Within ML-HSE06, Tm₂O₂S (No. 61) is found to have a ΔHf of -3.42 eV/atom.
SnTe₂ (No. 58) was studied in ML-r2SCAN+rVV10, where its ΔHf equals -0.11 eV/atom.
Ni₉NdSi₂ (No. 141) was studied in ML-r²SCAN, where its ΔHf equals -0.44 eV/atom.
Hf₃BiTe₆ (No. 164) was studied in ML-rev-vdW-DF2, where its ΔHf equals -0.66 eV/atom.
Within ML-r²SCAN, Lu₂CoSe₃S (No. 10) is found to have a ΔHf of -1.59 eV/atom.
Within ML-HSE06, GeMo2O8 (P2/c) is found to have a ΔHf of -1.75 eV/atom.
Within ML-r2SCAN+rVV10, CuCeBaSe₃ (No. 63) is found to have a ΔHf of -1.85 eV/atom.
PoS₄Se (No. 46) was studied in ML-r²SCAN, where its ΔHf equals 0.07 eV/atom.